La5Ga2 (space group C2/c), (110) surface / ML-r2SCAN / work function: 2.69 eV